ML-r2SCAN+rVV10 shifted to the HSE06 gap predicts that Rb2Mg2S3 (space group C2/c) has a birefringence at long wavelengths of 0.020.